Estimated by a model fitted to DFT

Q: What does estimated r2SCAN give for interstitial Ba (Ba_{i}) diffusion in GaN (charge state +2)?
A: The migration barrier is 1.04 eV.

Task: estimate the estimated r2SCAN result for interstitial La (La_{i}) diffusion in ZrO2 [P42/nmc, #137] (tetragonal, charge state +3).
Answer: migration barrier 2.31 eV

Task: estimate the ML-r2SCAN result for Be migration by the vacancy mechanism in Al [Fm-3m] (fcc, on Al's site, paired with a vacancy of Al).
Answer: migration barrier 0.99 eV

Q: What does ML-r2SCAN give for Zr migration by the interstitial mechanism in YF3 [Pnma] (orthorhombic, charge +4)?
A: The migration barrier is 2.32 eV.

Task: estimate the ML-predicted r2SCAN result for interstitial W (W_{i}) diffusion in SiC [P63mc, #186] (4H, charge state +2).
Answer: migration barrier 2.61 eV

Task: estimate the surrogate r2SCAN result for interstitial P (P_{i}) diffusion in Al2O3 [R-3c, #167] (corundum, charge state +3).
Answer: migration barrier 2.81 eV

Task: estimate the ML-estimated r2SCAN result for diffusion of O-site N via O vacancies in Ga2O3 [C2/m, #12] (β-phase, charge state +3).
Answer: migration barrier 1.93 eV

Q: What does ML-r2SCAN give for Ge migration by the interstitial mechanism in SnO2 [P42/mnm] (rutile, charge +2)?
A: The migration barrier is 1.05 eV.

Q: What does ML-r2SCAN give for diffusion of B-site Mo via B vacancies in BAs [F-43m, #216] (zinc-blende, charge state -1)?
A: The migration barrier is 3.6 eV.

Q: What does surrogate r2SCAN give for Ta migration by the interstitial mechanism in WSe2 [P63/mmc] (bulk 2H, charge 0)?
A: The migration barrier is 1.79 eV.

Q: What does ML-predicted HSE06 give for interstitial Re (Re_{i}) diffusion in ZnTe (charge state +1)?
A: The migration barrier is 1.16 eV.

Task: estimate the estimated r2SCAN result for interstitial Sr (Sr_{i}) diffusion in GeO2 [P3121, #152] (α-quartz, charge state +2).
Answer: migration barrier 0.48 eV